Estimates, from a fitted model

# ML-estimated electrical resistivity ρ [μΩ cm]; ML-estimated Debye temperature [K]
LaMnSn3: 110 205
CCo2Ge: 60 423
Mg3N: 22 502
VAgGe: 190 313
YIrRh3: 46 299
SmPt3Ge: 120 225
YPd2In: 30 238
Ti4Ir3Co: 46 347
NiErIn: 62 246
Fe3Os: 25 443
NdSiCo3: 90 343
CeCoSb: 150 252
Co1.1875W0.0625Ge: 120 410
Ru3B7: 26 737
SmAsSe: 260 278
LaVAs3: 130 278
LuAlCu: 29 300
MoGeIn: 120 340
Ca2.05Eu1.95In3Ge4 [C2/m]: 140 227
InZr3Sb2: 140 284
Ba3O: 90 98.7
TiV2: 72 293
Eu2Mg3Ag9As7: 120 206
Sr(ZnAl)2: 14 337